Estimates, from a fitted model

Columns: ML-estimated forbidden gap [eV]; ML-estimated Young's modulus [gigapascals]
cubic Al0.054B0.081Ga0.365In0.5P (space group F-43m) 1.88, 110
Pt0.4Ta0.6HO4 2.49, 56
Bi3BMoO9 2.69, 80
cubic Cs0.95K0.05H (space group Fm-3m) 4.20, 16
AgCoS2 0.99, 80
Ba0.78Sr1.22ZnWO6 3.60, 150
LiSbSnS4 1.82, 39
Fe2BP2.7As0.3O12 3.37, 110
DyGa3Se6 2.14, 58
Ba1.35Sr1.65MgNb2O9 3.78, 200
ZnSc2S0.5Se3.5 1.42, 75
GaBa3Rb3As4 0.94, 31
Cd2Si 0.51, 80
Tl2AgPS4 (space group P-1) 2.35, 28
CuDy2KSe4 1.66, 66
Al2O5 5.80, 270
CdSnNa2Se4 2.08, 27
Hg2Cu10As4S13 1.48, 64
Bi2EuO4F 2.36, 100
Rb2SnBr5.6I0.4 2.39, 16
cubic Cu1.42Li0.5O0.96N0.12 (space group Pn-3m) 2.22, 58
Mg0.49Cd0.51O 3.57, 190
Ag6AsS5Br 1.39, 33
Ni1.25Cu0.75Mo3O8 1.11, 160